Hf3Zr2Rh2 (space group C2/m) was studied in ML-DFT (r2SCAN), where its shear modulus G equals 46.8 GPa. Within ML-DFT (r2SCAN), AuMg2PtSbSn (space group Cm) is found to have an electron-phonon resistivity at 300 K of 13.4 μΩ·cm. Within ML-DFT (r2SCAN), a crystalline CuTc gate on a-Al2O3 (remark: a learned potential made the glass; this method failed a lab check) is found to have an effective work function of 4.45 eV. Within ML-DFT (r2SCAN), Ag alloyed with Li (T = 600 K) is found to have an intergranular segregation free energy of -0.09 eV. Within an ML model of a dielectric-dependent hybrid with spin–orbit coupling, β-Al1.25Ga0.75O3/β-Al0.75Ga1.25O3 on β-Al1.5In0.25Ga0.25O3(010) (remark: this method failed a lab check) is found to have a valence band offset of β-Al1.25Ga0.75O3 with respect to β-Al0.75Ga1.25O3 of -0.09 eV. Within ML-r2SCAN+U, TiCo18B3Cl3O25 (space group Fm-3m) is found to have a predicted energy gap of 2.05 eV. Within ML-DFT (r2SCAN), AsBaFMn (space group P4/nmm) is found to have an average linear thermal expansion coefficient at 300 K of 14.0 ppm/K. monoclinic NdCuS2(001) contacted by hexagonal Zr2InN(0001) was studied in ML-r2SCAN+rVV10 with HSE06 band edges (remark: this method failed a lab check; 4f levels left out), where its Schottky barrier to the conduction band equals 0.69 eV.